Estimates, from a fitted model

Columns: ML-estimated highest phonon frequency [cm-1]; ML-estimated enthalpy of formation from the elements [eV atom⁻¹]
LiY0.85Lu0.15F4 | 484 -4.1
Cu₂O₅ | 872 -0.23
La₂ZnSe₄ | 235 -1.9
Dy₂W₂O₇ | 708 -2.9
K₆MnCl₈ | 209 -2.1
KNaCoGe₄O₁₀ | 931 -1.9
ordered CuTe₀.₅S₁.₅ | 366 -0.19
RbAgICl | 185 -1.2